Estimates only: a machine-learned model predicted what each named method would give, and no value below is a calculation or measurement. Some random noise has been added.

The cumulative binding energy that ML-HSE06 assigns to the dopant-decorated vacancy Si2SV in Ge (Fd-3m) (remark: all defects neutral) is 2.2 eV.
Using ML-HSE06, we find that the pairwise binding energy for Mg substituting for Ge directly beside the Ga-on-Ge substitution in SiGe (F-43m) (remark: all defects neutral) is 0.52 eV.
The ML-HSE06 prediction for the association energy (energy released on pairing, with all species neutral) of a complex of substitutional Sr on the Si site and the Ta-on-Ge substitution at nearest-neighbour separation in SiGe, ordered as zinc blende (the real alloy is random) is 3.1 eV.
The entry for a complex of Pd substituting for Ge and vanadium substituting for Ge at nearest-neighbour separation in SiGe (remark: all defects neutral) records the ML-HSE06 pair binding energy as about 1.6 eV.
The table lists the ML-HSE06 binding energy (drop in energy from two distant neutral defects to one neutral pair) for a substitutional Al atom and La on a host lattice site side by side in Si (Fd-3m) as 1.81 eV.
The neutral-state binding energy for a single Mg atom replacing Si next to the H_Si substitutional defect in SiGe, ordered as zinc blende (the real alloy is random), according to ML-HSE06, is 1.3 eV.
Note that the ML-HSE06 trap binding energy (last interstitial only, all species neutral, positive if trapped) for a complex of one vacancy and three Zn on adjoining lattice sites in Ge after capturing the Mo_i defect is 1.90 eV.
ML-HSE06 predicts the defect-pair binding energy (all species neutral, positive for attraction) for the Ba_Ge substitutional defect in the first coordination shell of one Ga atom in place of a host Ge atom in Ge to be 0.8 eV.
Going by ML-HSE06, the neutral-pair binding energy (positive when the pair is more stable than its separate neutral parts) for the H_Ge substitutional defect paired with a single Nb atom replacing Ge at nearest-neighbour distance in Ge (Fd-3m) should be 2.08 eV.
For reference, the ML-HSE06 incremental binding energy (separate cluster and interstitial minus the combined complex, all neutral) for silicon containing interstitial O attached to the dopant-decorated vacancy SbV is 2.5 eV.
The binding energy obtained with ML-HSE06 for the 1NN complex of the Au_i defect with the F_Si substitutional defect in SiGe, ordered as zinc blende (the real alloy is random) (remark: all defects neutral) is 2.9 eV.
ML-HSE06 | interstitial Nb and the Ga_Si substitutional defect on neighbouring sites in Si (Fd-3m) | association energy (energy released on pairing, with all species neutral) | about 1.7 eV
For a system consisting of one B atom in place of a host Si atom with the Ag interstitial as its nearest neighbour in SiGe, ordered as zinc blende (the real alloy is random), the ML-HSE06 binding energy (separated minus paired, all defects neutral) is 1.3 eV.
Entry for substitutional O on the Si site in the first coordination shell of the Sn_Si substitutional defect in Si (Fd-3m): ML-HSE06 association energy (energy released on pairing, with all species neutral) = about 1.0 eV.
The ML-HSE06 data give the pair binding strength (energy by which the neutral pair lies below its separate neutral constituents) for the nearest-neighbour configuration of one Cu atom in an interstitial position and the Se-on-Si substitution in SiGe, ordered as zinc blende (the real alloy is random) as 0.3 eV.
When C on a host lattice site and the Cl_i defect in adjacent positions in the germanium lattice is treated with ML-HSE06, the pair binding strength (energy by which the neutral pair lies below its separate neutral constituents) is 0.7 eV.
